Approximate values: calculated results with some random noise added.

Applied to a Σ3(112) CSL boundary in Mo hosting oxygen in interstitial void no. 2, approximate HSE06 (VASP, on a learned potential's structure, coarse mesh) gives the ΔE_seg per defect as about -1.93 eV.
If you need the p-type Schottky barrier height for a Hf₂Ni/3C-SiC(110) Schottky contact (remark: this method failed its lab check), approximate r2SCAN with HSE06 band edges gives 1.25 eV.
When crystalline TaTiN₂ deposited on a-HfO₂, with 7 O/nm² at the interface (remark: a learned potential made the glass; doubtful) is treated with approximate r2SCAN with HSE06 band edges, the p-type Schottky barrier height is about 3.5 eV.
We report the approximate r2SCAN free energy of grain boundary segregation for Zr in Cu at 500 K as about -1.2 eV.
Note on Ga_Ge or Ga_Si at the Ge/Si₀.₂₅Ge₀.₇₅(001) heterointerface (sheet concentration of 1.59×10¹⁴ atoms/cm²) (remark: the alloy is an ordered stand-in): energy of transfer from bulk Si₀.₂₅Ge₀.₇₅ to bulk germanium with approximate HSE06 is -0.16 eV.
